Crystal	Symmetry	Case	Theory	Mean lattice thermal conductivity with one isotope of each element at 300 K by the Boltzmann equation in r2SCAN [W/(m K)]
Be₆Sn₃S₈O₄	I4mm	temperature: 300	ML-r²SCAN	7.1
Rb₄HgZn₁₂Bi₆P₄	I-43m	temperature: 300	ML-r²SCAN	0.91
Tl₆C₃Cl₂	P2₁/c	-	ML-r²SCAN	0.53
Na3LiMg2Ge2O8	Pca21	temperature: 300	ML-r2SCAN+rVV10	3.8